Neural-network predictions:

ML-r2SCAN+rVV10 predicts that cubic CsScPbI₆ (F4̄3m) has a cohesive energy of 3.08 eV/atom.